At the ML-DFT-r2SCAN level, BaPS3 in P21/c shows an estimated band gap of 3.60 eV. At the ML-r2SCAN+rVV10 level, LaRbTeSe in R-3m (remark: without LO-TO splitting) shows a top optical phonon of 155 cm⁻¹. At the ML-DFT-r2SCAN level, orthorhombic Gd2O14Ti2V2Zr in Ama2 (remark: without LO-TO splitting) shows a top optical phonon of 933 cm⁻¹. At the ML-RPBE level, the (011) surface of Ta7WGe16 in P222 shows an adsorption energy of S by RPBE of -1.35 eV. According to ML-r2SCAN+rVV10, the (201) surface plane of tetragonal GeS2 in P4_2/nmc has an ionization potential of 6.15 eV. According to ML-r2SCAN+rVV10, amorphous In41Se59 (remark: a learned potential made the glass) has a Young's modulus of 35.8 GPa. At the ML-r2SCAN+rVV10 level, the ZnAl2S4(100)/HfS2(0001) interface (remark: this method failed a lab check) shows a work of separation of 0.19 J/m². At the ML-DFT-r2SCAN level, the (0001) surface plane of trigonal BaO3Sr2 in P-3m1 shows a surface energy of 0.93 J/m². At the ML-DFT-HSE06 level, monoclinic K2LiO4V in Cc shows an estimated band gap of 5.67 eV. At the ML-DFT-r2SCAN level, glassy Ta2O5–Nb2O5–WO3 (47.6 mol% Ta2O5, 42.9 mol% Nb2O5, 9.5 mol% WO3) (remark: a learned potential made the glass) shows a static dielectric constant of 20.5. At the ML-DFT-r2SCAN level, orthorhombic RuZn5 in Cmmm shows a plasma frequency of 4.77 eV. According to ML-DFT-HSE06, tetragonal Cs4O5U in I4/m has an estimated band gap of 3.84 eV. At the ML-r2SCAN+rVV10 level, the (211) surface plane of cubic Au3La3Sb4 in I-43d shows a surface energy of 1.16 J/m². According to ML-r2SCAN+rVV10 with HSE06 band edges, the CuRhO2(01-12)/Sb2Te2Se(0001) heterointerface has a valence offset (film less substrate) of -0.68 eV. According to ML-DFT-r2SCAN, the (100) surface of K8RbAg7Bi8Cl40 in C2 has a surface energy of 0.14 J/m². At the ML-DFT-r2SCAN level, Ba in Al at 850 K shows a free energy of segregation to grain boundaries of -2.20 eV. According to ML-DFT-HSE06, cubic ordered ZnTe0.125S0.875 in F-43m has an estimated band gap of 2.54 eV. At the ML-r2SCAN with HSE06 band edges level, a MoRh3/β-Ga2O3(100) Schottky junction (remark: this method failed a lab check) shows an electron barrier of 0.64 eV. At the ML-r2SCAN+rVV10 with HSE06 band edges level, a F_S center in orthorhombic Ag2GeS4Sr in I222 (remark: further charges may be stable) shows a transition level above valence band (0/-1) of 0.35 eV. At the ML-r2SCAN with hybrid band edges level, TaO1.52N0.65/Si (remark: a learned potential made the glass; this method failed a lab check) shows an electron barrier of 0.21 eV. According to ML-HSE06 with spin–orbit coupling, GaAs0.8125P0.1875/In0.3125Al0.4375Ga0.25As0.3125P0.6875 on In0.625Ga0.375P(001) (remark: this method failed a lab check) has an electron barrier from the first layer into the second of 0.19 eV. According to ML-r2SCAN and r2SCAN+rVV10, monoclinic Cl6H6LaN2Y in Pm has a static permittivity of 7.7. At the ML-DFT-PBEsol level, monoclinic Co2Ir3 in C2/m shows an estimated band gap of 0.00 eV. At the ML-DFT-r2SCAN level, TaMoN on BP(001) shows an interface energy of 0.38 J/m². At the ML-r2SCAN with hybrid band edges level, Be0.8Ti0.2O1.2/GaN (remark: a learned potential made the glass; this method failed a lab check) shows an electron barrier of 1.57 eV. According to ML-DFT-r2SCAN, glassy Si84Mg16 (remark: a learned potential made the glass) has a density of 3.22 g/cm³. At the ML-HSE06 with spin–orbit coupling level, the In0.0625Al0.6875Ga0.25As0.1875Sb0.8125/MgSeTe (12.5% Te) heterojunction, (001) orientation, at the in-plane lattice constant of GaAs0.3125Sb0.6875 (remark: this method failed a lab check) shows a hole barrier from the first layer into the second of 1.93 eV. At the ML-DFT-r2SCAN level, the (001) surface plane of tetragonal MgP2Sn in P-4m2 (from the bulk band edges) shows an ionization potential of 5.24 eV. At the ML-DFT-r2SCAN level, ClGa3Ge3Na4O12 sodalite shows a mean electron mass of 0.45 electron masses. At the ML model of a dielectric-dependent hybrid with spin–orbit coupling level, the β-(Al0.375Ga0.625)2O3/β-AlGaO3 heterojunction, (−201) orientation, at the in-plane lattice constant of β-Al0.5Ga1.5O3 (remark: this method failed a lab check) shows a hole barrier from the first layer into the second of 0.08 eV. At the ML-DFT-r2SCAN level, the (001) surface of SnMg5Al2 in P21/c shows an adsorption energy of C by r2SCAN of 3.02 eV. According to ML-DFT-r2SCAN, a Zn3Cd gate electrode on Al2O3 (remark: a learned potential made the glass; this method failed a lab check) has an effective work function of 3.79 eV.